A fitted model's guesses for real and hypothetical materials.

Task: estimate the ML-r2SCAN+U+rVV10 shifted to the HSE06 gap result for monoclinic Hf2 O8 Rh1 (C2/m, #12).
Answer: theoretical maximum power conversion efficiency of a 0.5 μm thick solar cell from direct absorption 26.9 %